ML-r²SCAN+rVV10 shifted to the HSE06 gap gives Fr2NaScI6 in Fm-3m an absorption threshold for vertical transitions at α = 1 μm⁻¹ of 3.46 eV.

ML-r²SCAN shifted to the HSE06 gap predicts that rhombohedral Ca4HfO6 in R-3c has a real part of the complex refractive index at 589 nm of 1.92.

ML-r²SCAN predicts that Pt2InSn in Cm has a density of states at the Fermi energy including spin-orbit interaction of 0.321 per eV per atom.

ML-r²SCAN gives orthorhombic Co2Ge3Nb3 in Cmcm a net magnetization of 0.001 Bohr magnetons per atom.

ML-r²SCAN gives orthorhombic B4Co23In5Mn7Zr3 in Pmm2 an atomic volume of 12.2 Å3/atom.

ML-r²SCAN predicts that tetragonal Ag2GeMnS4 (110) in I-4 has a filled surface-state level above E_v of 0.209 eV.

ML-r²SCAN shifted to the HSE06 gap gives CsKP6 in I4/mcm an α_dir(589 nm) of 0.0 per μm.

ML-r²SCAN gives hexagonal PtTa3 in P6_3/mmc a Θ_D from the first moment of the phonon DOS of 246 K.

ML-r²SCAN gives hexagonal Ag3In2Rh6Zn17 in P6_3mc an ε_2^inter(5 eV) of 7.02.

ML-r²SCAN gives orthorhombic Al3Nb2Rh3 in Immm an elastic constant C13 of 155 GPa.

ML-r²SCAN gives monoclinic AlF3H3LiO2 in C2 a density of 2.40 g cm⁻³.

ML-r²SCAN predicts that La3Mg2InAg7Pt7 in Cmce has a volume-normalized absorption cross section of a small nanosphere in water (700–1350 nm) of 5.27 μm²/μm³.